Estimates, from a fitted model

# ML-estimated band gap [eV]; ML-estimated heat of formation [eV per atom]
Al8B3N11 = 5.97 -1.47
NaCaP = 1.90 -1.01
YN5Si3 = 4.64 -1.46
Cs3CoC6N6 = 4.94 -0.22
Hg7.5AsSb3Cl6 = 1.62 -0.49
Yb3Tl2Bi3P6O27 = 3.15 -2.48
Tl0.95K0.05FeS2 = 0.94 -0.51
Sr3Bi2O6 = 2.95 -2.27
CaMn3O4 = 3.43 -2.33
Na2LaZn2N3 = 1.73 -0.54
W0.87Mo0.13S2 = 2.09 -0.91
Tl4Hg0.4Cd0.6I6 = 2.54 -0.61
Ba5Hf3.8Mo0.2S13 = 1.33 -2.07
La4Fe(YS5)2 (Pbcm) = 1.29 -2.21
Sm0.5La0.5N = 1.34 -1.69
Rb2Zn3Se4 = 3.04 -1.09
K2Ni2O3 = 1.83 -1.36
KRb6NbO6 = 3.34 -1.94
CsTiSb2S7 = 1.58 -0.78
Rb2LiFeCl6 (Fm-3m) = 2.30 -1.81
Rb2Zr2S5 = 1.98 -1.77
CrCl0.06F2.94 = 3.91 -2.94
LiYSiS4 = 3.62 -1.60
YbTaS4 = 1.74 -1.54
Nb0.04W0.96Se2 (P63/mmc) = 1.55 -0.65
Sr3Ge(PSe4)2 = 1.88 -1.10
Na4Mg(SiO3)2 = 5.97 -2.67
Ba2Na2S3 = 3.52 -1.90
CuInSe4 = 1.09 -0.34
Ce0.97Tb0.03OSbSe2 = 0.59 -1.80
Sn3W0.92Te0.08O6 = 2.40 -1.71
Ni2I2O (Ibam) = 1.80 -0.60